Crystal; Symmetry; Functional; Result
Na4PuTe4; C2/m; ML-r2SCAN with spin–orbit coupling; valence-band spin splitting Δ_v 0.00 meV
CdBa8As6; R-3; ML-r2SCAN+rVV10; predicted band-gap deformation potential dE_g/d ln V 1.21 eV